{"compound": "amorphous Mg–B–O (26.8 at.% Mg, 18.6 at.% B and 54.6 at.% O)", "method": "ML-r²SCAN+rVV10", "remark": "a learned potential made the glass", "ΔEf [eV per atom]": -2.8}
{"compound": "amorphous Hf–Sr–Ta–O (20.1 at.% Hf, 13.4 at.% Sr, 3.7 at.% Ta and 62.8 at.% O)", "method": "ML-r²SCAN+rVV10", "remark": "a learned potential made the glass", "ΔEf [eV per atom]": -3.6}
{"compound": "amorphous Hf–Ge–O (19 at.% Hf, 14.3 at.% Ge and 66.7 at.% O)", "method": "ML-r²SCAN+rVV10", "remark": "a learned potential made the glass", "ΔEf [eV per atom]": -2.8}
{"compound": "amorphous Ge3Te", "method": "ML-r²SCAN+rVV10", "remark": "a learned potential made the glass", "ΔEf [eV per atom]": 0.2}
{"compound": "amorphous TiInSb (atomic ratio Ti:In:Sb = 65:11:24)", "method": "ML-r²SCAN+rVV10", "remark": "a learned potential made the glass", "ΔEf [eV per atom]": -0.3}
{"compound": "amorphous In42Zn35As23 oxide", "method": "ML-r²SCAN+rVV10", "remark": "a learned potential made the glass", "ΔEf [eV per atom]": -1.7}
{"compound": "amorphous W60Si21Co12Al7", "method": "ML-r²SCAN", "remark": "a learned potential made the glass", "ΔEf [eV per atom]": 0.1}
{"compound": "amorphous MoTiNiCo (atomic ratio Mo:Ti:Ni:Co = 38:25:23:14)", "method": "ML-r²SCAN", "remark": "a learned potential made the glass", "ΔEf [eV per atom]": 0.0}